ML estimates for known or invented materials (not simulated directly).

When the (112) surface of Zr3Te4 (space group Cmmm) is calculated with ML-r²SCAN, the adsorption energy of H by r2SCAN is -0.46 eV.
We ran ML-r2SCAN+rVV10 on monolayer WSi2N4 on Au(111) and found that its unrelaxed work of separation is 0.49 J/m².
When Ir3Fe2 (space group #139) is calculated with ML-GGA-PBEsol, the phonon-limited resistivity at 300 K is 19.3 μΩ cm.
We ran ML-r2SCAN with HSE06's shift on Si0.84Sr0.16O0.826N0.676 glass (remark: a learned potential made the glass; this method failed a lab check) and found that its estimated Tauc gap is 5.10 eV.
When In3AgCa3 (space group #12) is calculated with ML-r²SCAN, the formation energy is -0.49 eV/atom.
We ran ML-r²SCAN on Ru2LaGe (space group #63) and found that its bulk modulus is 131 GPa.
We ran ML-r²SCAN on Ga2PrBa3Te2 (space group #63) (remark: without LO-TO splitting) and found that its highest zone-center phonon frequency is 192 cm-1.
We ran ML-r²SCAN on AuNb2Ge (space group #147) and found that its plasma frequency is 2.88 eV.